ML estimates for materials that may not exist:

Formula	Symmetry	Method	Result
ZnAg<sub>3</sub>Pt<sub>3</sub>Au<sub>4</sub>	Pm-3m	ML-r²SCAN	Debye temperature of the mean phonon frequency 201 K
HoSeF	P4/nmm	ML-r2SCAN shifted to the HSE06 gap	birefringence at long wavelengths 0.219
Y3Ge5	Fdd2	ML-r²SCAN	mean phonon frequency 141 cm-1
Ta2Al10V3Fe9	C2	ML-r²SCAN	mean sound speed 4.16 km/s